Estimated by a model fitted to DFT

Cu3Au(111)/B-terminated aluminium diboride-structured ScB2(11−21) interface | ML-predicted r2SCAN+rVV10 (remark: this method has passed no lab check, and failed one on pairs that react) | work of interfacial separation per unit area 3.31 J/m^2
P-31c Ti6O(0001) on Fm-3m Xe(110) | ML-predicted r2SCAN+rVV10 (remark: this method failed a lab check: work of separation) | interface separation energy 0.28 J/m^2